Estimates only: a machine-learned model predicted what each named method would give, and no value below is a calculation or measurement. Some random noise has been added.

Q: What is the ML-estimated DFT-HSE06 binding energy (positive if they attract) (between neutral defects) for a palladium–gold defect pair (PdSi–AuSi) in zinc-blende SiGe (alloy with ordered site occupancy)? A: 0.02 eV.
The entry for Te occupying one Ge site at the boundary between Ge (110) and a film of Rh (remark: an idealized interface) records the ML-estimated DFT-r2SCAN segregation energy (dopant energy at the best interface site minus that inside the semiconductor) as about -2.62 eV.
The predicted interface segregation energy for interstitial S at the SiGe (100) face beneath a layer of Hf5Ge3 (remark: an idealized interface), using ML-estimated DFT-r2SCAN, is about -3.3 eV.
Modelling the Ag_i defect bound to a vacancy with four Ga on neighbouring lattice sites in diamond cubic silicon with ML-estimated DFT-HSE06, one finds that the interstitial detachment energy (cost of moving the added interstitial far from the cluster, all species neutral) is 3.4 eV.
In the case of Pb (001) on Mo2C (101) (ζ-Fe2N type) with Cl at an areal density of 8.6 nm^-2 where the two meet (remark: not checked against measurements), the relaxed interfacial work of separation from ML-estimated DFT-r2SCAN is 0.2 J/m².
Going by ML-estimated DFT-HSE06, the pairing energy (positive means attraction) for neutral defects for Cl on Ge's site next to Sr on Ge's site in diamond-cubic Ge (Fd-3m) should be 3.19 eV.
For reference, the ML-estimated DFT-r2SCAN segregation energy (energy change on moving the dopant from inside the semiconductor to its most stable interface site) for the a-TiO2/Si (100) interface with a single Ta interstitial (remark: an idealized interface; a learned potential made the glass) is about -0.9 eV.
For the Ta-Cl pair (Ta_i–Cl_Si) in elemental silicon-I, the binding energy of the complex (neutral defects, energy released on pairing) expected from ML-estimated DFT-HSE06 is 2.2 eV.
Using ML-estimated DFT-r2SCAN, we find that the bulk-to-interface transfer energy (dopant energy at the best interface site minus that in the semiconductor) for the Fe interstitial at the Si (110) face beneath a layer of TiPt8 (remark: an idealized interface) is about -1.4 eV.
